Rough figures, taken from calculations and perturbed at random

[approximate hybrid DFT (HSE06)] monoclinic HfO2 (P21/c), La on Hf's site next to Ta on Hf's site: binding energy Eb (neutral defects, positive if bound) = 4.34 eV
[approximate hybrid DFT (HSE06)] sapphire (Al2O3), Cl_O–Zr_Al (remark: Cl_O–Zr_Al(-1) has rearranged away from the named sites; the host may rearrange around Cl_O–Zr_Al(-1); Cl_O–Zr_Al(-2) has rearranged away from the named sites; the host may rearrange around Cl_O–Zr_Al(-2)): (−/2−) CTL above the VBM = 8.13 eV
[approximate hybrid DFT (HSE06)] 4H-SiC (P63mc), C on Si's site next to interstitial N (remark: C_Si–N_i(+2) can rearrange into a lower defect; the host may rearrange around C_Si–N_i(+2); C_Si–N_i(+1) can rearrange into a lower defect; the host may rearrange around C_Si–N_i(+1); C_Si–N_i can rearrange into a lower defect): (2+/+) CTL above the VBM = 1.09 eV
[approximate DFT (r2SCAN)] ordered zinc-blende Si0.5Ge0.5 (F-43m, no. 216), Al diffusing interstitially, +1 charge state (remark: At the highest saddle the closed shell isn't the lowest electronic state; If the spin changes on the way, to 2 unpaired electrons, the barrier in r2SCAN could be as low as 1.22 eV): migration barrier in all three dimensions = 1.44 eV
[approximate hybrid DFT (HSE06)] wurtzite GaN (P63mc), Ge on Ga's site next to Li on Ga's site: binding energy Eb (Ge_Ga⁺ + Li_Ga⁰ → (Ge_Ga-Li_Ga)⁺, positive if bound) = 0.58 eV
[approximate hybrid DFT (HSE06)] ordered Hf0.5Zr0.5O2 (Pc, no. 7), N_O–N_O, compositionally ordered alloy: (3+/2+) CTL above the VBM = 1.86 eV
[approximate hybrid DFT (HSE06)] GeO2 (P42/mnm), Pd migration by the interstitial mechanism, rutile, charge 0: barrier to migration in the [0 0 1] direction = 0.43 eV
[approximate hybrid DFT (HSE06)] monoclinic ZrO2 (P2_1/c, no. 14), Ge_Zr–F_i (remark: Ge_Zr–F_i can rearrange into a lower defect; the host may rearrange around F_i(0); F_i can rearrange into a lower defect): binding energy Eb (neutral defects, positive if bound) = 0.34 eV
[approximate hybrid DFT (HSE06)] diamond cubic Si, Al_Si–O_i: binding energy Eb (Fermi energy at the valence band edge, positive if bound) = 0.43 eV
[approximate hybrid DFT (HSE06)] w-AlN, S_N–Va_N: (0/−) CTL above the VBM = 4.87 eV
[approximate DFT (r2SCAN)] fcc Rh (Fm-3m, no. 225), Va_Rh-mediated Ti_Rh diffusion: migration barrier in all three dimensions = 1.48 eV
[approximate DFT (r2SCAN)] diamond-cubic C (Fd-3m, no. 227), Pt diffusing interstitially, neutral: migration barrier in all three dimensions = 4.45 eV